## BaMo on amorphous ZrO2
ML-r²SCAN results
remark: a learned potential made the glass; this method failed a lab check
EWF: 3.6 eV

## Sc3CuAg2 (P4/mmm), (103) surface
ML-RPBE results
hydrogen adsorption energy calculated with the RPBE functional: -0.7 eV

## K₂BaUSe₄ (potassium barium uranium selenide) (P2/m)
ML-r2SCAN+rVV10 results
compression modulus: 33 GPa

## NiGa2O4 (P2/m)
ML-HSE results
electronic contribution to the dielectric constant: 3.8

## interface between Au(001) and LaPO₄(010)
ML-r2SCAN+rVV10 with HSE06 band edges results
n-type Schottky barrier: 4.3 eV

## VAsTeSe glass (atomic ratio V:As:Te:Se = 14:3:17:66)
ML-HSE results
remark: a learned potential made the glass
estimated electronic gap not counting tail states: 1.7 eV

## rubidium tin trichloride (P2₁)
ML-r2SCAN+rVV10 results
estimated bandgap: 3.2 eV

## Y₃SbSe₆ (301) (P2₁/m)
ML-r2SCAN+rVV10 results
E_surf: 0.5 J m⁻²